Al2Zn3GaGe6 (space group P-6m2)
functional: ML-r2SCAN
unscreened free-carrier plasma energy ħω_p: 4.78 eV

Ca3TeO6 (space group R-3), at 300 K
functional: ML-r2SCAN
four-phonon share of heat-carrying phonon scattering in per cent: 3.27